Machine-learning estimates, not calculations

formula; theory; remark; W_sep [J m-2]
Co2AlSi2(11-20)/Co2Si(101) interface; estimated r2SCAN+rVV10; -; 4.71
Ni3C(01-12)/rhombohedral Al2O3(01-12) interface; estimated r2SCAN+rVV10; this method failed a lab check: work of separation; 1.92
Ta2Se(001)/BaSe(100) interface; estimated r2SCAN+rVV10; this method failed a lab check: work of separation; 0.44
ZnTe(110)/InGaSb2(100) [zincblende (110)] interface; estimated r2SCAN+rVV10; -; 0.97
I4/mcm Ta2B(211) on Pm-3m LaPd3(100); estimated r2SCAN+rVV10; -; 4.21
TiAl(001)/Ta2Ni(211) interface; estimated r2SCAN+rVV10; -; 4.88
P6/mmm LaGa2(10-12) on P4/nmm NaMgAs(101); estimated r2SCAN+rVV10; this method failed a lab check: work of separation; 1.44
Cmcm ScGe(001) on I41/a CaZnF4(101); estimated r2SCAN+rVV10; this method failed a lab check: work of separation; 1.62
Ba2PbO4(001)/YPO4(110) interface; estimated r2SCAN+rVV10; -; 0.65
TaS2(0001)/AgAlTe2(110) interface; estimated r2SCAN+rVV10; this method failed a lab check: work of separation; 0.24
Ti(0001) on HfSi2(111) (C49 structure); estimated r2SCAN+rVV10; this method has passed no lab check, and failed one on pairs that react; 4.35
Pm-3m HfIr3(110) on Pnnm CrB4(100); estimated r2SCAN+rVV10; -; 5.41